Properties predicted by machine learning for possibly hypothetical materials.

ML-r2SCAN run on BaAgW2O8 [P-1], (001) surface plane finished: E_surf = 0.5 J m-2
ML-r2SCAN run on Na3Al8In3BP13 [Pmn2_1], (010) surface plane finished: E_surf = 0.6 J m-2
ML-r2SCAN run on PtHfSc2S6 [R-3], (11-26) surface plane finished: E_surf = 0.6 J m-2
ML-r2SCAN run on Ca4Rh7Sb6 [Im-3m], (100) surface plane finished: E_surf = 1.2 J m-2
ML-PBEsol run on TiGa2Sn2 [P4/nmm], (103) surface finished: E_surf = 0.7 J m-2
ML-r2SCAN run on Sr2Eu6Be3Tc [P-1], (102) surface plane finished: E_surf = 0.5 J m-2
ML-r2SCAN run on Ti3TaSiB7 [Cmcm], (021) surface plane finished: E_surf = 2.8 J m-2
ML-r2SCAN+rVV10 run on AlIn [P4/mmm], (112) surface finished: E_surf = 0.7 J m-2
ML-r2SCAN run on Ru7Nb9O32 [Fmm2], (100) surface finished: E_surf = 1.3 J m-2
ML-r2SCAN+rVV10 run on Na3LiAc2La2Se8 [P21/m], (001) surface finished: E_surf = 0.5 J m-2
ML-r2SCAN+rVV10 run on CsGdO(CO3) [P-62m], (10-10) surface plane finished: E_surf = 0.7 J m-2
ML-r2SCAN run on Hf21Sc3Sb7As [R-3m], (01-12) surface plane finished: E_surf = 1.6 J m-2
ML-r2SCAN run on barium indium niobate [Fm-3m], (210) surface plane finished: E_surf = 1.3 J m-2
ML-r2SCAN run on Al15Ge8O28(PO4) [P1], (1-20) surface plane finished: E_surf = 1.1 J m-2
ML-r2SCAN+rVV10 run on Ta2VPt [P42/mmc], (102) surface finished: E_surf = 3.1 J m-2
ML-r2SCAN+rVV10 run on Sr2TePb3Br3Cl5 [P-1], (010) surface plane finished: E_surf = 0.3 J m-2